These calculated values have been blurred a little, so none is exact

Interstitial H next to interstitial H in zinc-blende GaAs (F-43m) was studied in approximate DFT-HSE06, where its pairing energy ((Hᵢ-Hᵢ)⁰ from Hᵢ¹⁻ + Hᵢ¹⁺, energy cost of separating the pair) equals 2.7 eV.
Within approximate DFT-HSE06, a H–Hf defect pair (Hᵢ–Hf_Al) in corundum (Al₂O₃) is found to have a pairing energy ((Hf_Al-Hᵢ)⁰ from Hf_Al¹⁺ + Hᵢ¹⁻, energy cost of separating the pair) of 2.14 eV.
Ba on Hf's site next to Sr on Hf's site in monoclinic HfO2 (P21/c) was studied in approximate DFT-HSE06 (remark: the host may rearrange around Ba_Hf(0)), where its pairing energy ((Ba_Hf-Sr_Hf)²⁻ from Ba_Hf⁰ + Sr_Hf²⁻, energy cost of separating the pair) equals 0.77 eV.
A S–B defect pair (S_Ge–B_Ge) in alpha-Ge was studied in approximate DFT-HSE06, where its pairing energy (EF = Ev + Eg/2, energy cost of separating the pair) equals 0.07 eV.
A Ti–Cl defect pair (Ti_Si–Cl_C) in 4H-SiC (P6₃mc) was studied in approximate DFT-HSE06, where its pairing energy ((Cl_C-Ti_Si)³⁺ from Cl_C³⁺ + Ti_Si⁰, energy cost of separating the pair) equals 1.16 eV.
Within approximate DFT-HSE06, a vacancy–W defect pair (V_Hf–W_Hf) in ordered Hf₀.₅Zr₀.₅O₂ (Pc) (ordered alloy phase) (remark: W_Hf–v_Hf can rearrange into a lower defect; a level of W_Hf–v_Hf may be missing) is found to have a (2-/3-) level relative to the valence band maximum of 3.99 eV.
Sb on Si's site next to interstitial F in zinc-blende SiGe (F-43m) (an ordered alloy) was studied in approximate DFT-HSE06 (remark: F_i can rearrange into a lower defect), where its pairing energy ((Sb_Si-Fᵢ)⁰ from Sb_Si¹⁺ + Fᵢ¹⁻, energy cost of separating the pair) equals 0.26 eV.
A Te–Au defect pair (Te_Si–Au_Si) in diamond cubic Si was studied in approximate DFT-HSE06, where its pairing energy ((Au_Si-Te_Si)¹⁻ from Au_Si¹⁻ + Te_Si⁰, energy cost of separating the pair) equals 1.98 eV.